Provenance: each value below was estimated by a machine-learned model emulating the named method, and none was calculated or measured. Some random noise has been added.

With the ML-predicted hybrid DFT (HSE06) functional, the interstitial binding energy (relative to the existing neutral cluster and a distant neutral interstitial, positive if bound) for the Al interstitial added to the vacancy-centred Te2V cluster in Ge works out to 3.3 eV.
Within the ML-predicted hybrid DFT (HSE06) approximation, the interstitial-to-cluster binding energy for an extra Hf atom between lattice sites held at the Sb4V cluster in diamond cubic silicon (Fd-3m) (remark: all defects neutral) takes the value about 1.5 eV.
The ML-predicted hybrid DFT (HSE06) number for the complex binding energy for neutral pair from neutral constituents (isolated defects minus complex) of W on Si's site next to interstitial Hf in diamond cubic Si (Fd-3m) is 2.2 eV.
The short answer is that the ML-predicted hybrid DFT (HSE06) binding energy (positive if they attract) (between neutral defects) for Ta on Ge's site next to interstitial Ti in diamond-cubic Ge (Fd-3m) is 1.45 eV.
System: the complex formed by an Ag substitutional on Ge and interstitial Pt in zincblende SiGe (ordered arrangement of the alloy atoms); functional: ML-predicted hybrid DFT (HSE06); binding energy (positive if they attract) (between neutral defects): 1.5 eV.
Within ML-predicted hybrid DFT (HSE06), the association energy (neutral pair from neutral constituents, positive means attraction) for interstitial Al next to interstitial Pt in diamond cubic Si (Fd-3m) comes to 0.8 eV.
The ML-predicted hybrid DFT (HSE06) result for the capture energy (drop in energy on adding one neutral interstitial to the neutral cluster) of diamond-cubic Ge (Fd-3m) containing an interstitial B atom attached to a single Al2V defect is about 5.04 eV.
For N on Si's site next to interstitial W in diamond cubic Si (Fd-3m), the binding energy (neutral defects, positive if bound) expected from ML-predicted hybrid DFT (HSE06) is 1.87 eV.
Modelling the Zr_{Ge}-Al_{i} associate in diamond-cubic germanium with ML-predicted hybrid DFT (HSE06), one finds that the binding energy E_b for neutral pair from neutral constituents (positive = bound) is 3.32 eV.
For the Ag_i defect added to a dopant-vacancy complex of composition BeV in diamond cubic Si (Fd-3m) (remark: all defects neutral), the incremental interstitial binding energy expected from ML-predicted hybrid DFT (HSE06) is 4.3 eV.
Using ML-predicted hybrid DFT (HSE06), we find that the binding energy Eb for neutral defects (energy released on pairing) for the complex formed by a substitutional ruthenium dopant and a substitutional zinc dopant in diamond cubic elemental silicon (Fd-3m) is about 0.2 eV.
This section concerns Sb on Si's site next to interstitial Cl in diamond cubic Si (Fd-3m), whose E_bind for neutral pair from neutral constituents (positive means attraction) in ML-predicted hybrid DFT (HSE06) is 1.2 eV.
In this work, the binding energy of the complex (positive means attraction) for neutral defects for an interstitial Ag atom neighboring an O atom occupying a Si lattice site in zincblende Si0.5Ge0.5 (ordered alloy) at the ML-predicted hybrid DFT (HSE06) level is 1.5 eV.
Going by ML-predicted hybrid DFT (HSE06), the binding energy of the complex for neutral pair from neutral constituents (positive = bound) for the Co–Sb complex (Co<sub>i</sub>–Sb<sub>Ge</sub>) in zinc-blende SiGe (F-43m, alloy in an ordered configuration) should be 0.24 eV.
When a vacancy whose nearest neighbours include three P and one Si in diamond-cubic Ge (Fd-3m, no. 227) is treated with ML-predicted hybrid DFT (HSE06), the total complex binding energy (summed formation energies of the neutral constituents minus that of the neutral cluster) is 4.3 eV.
